These calculated values have been blurred a little, so none is exact

Task: estimate the approximate HSE06 result for Ta on Hf's site next to Y on Hf's site in HfO2 (Pca21).
Answer: transition level above valence band (+1/0) 0.65 eV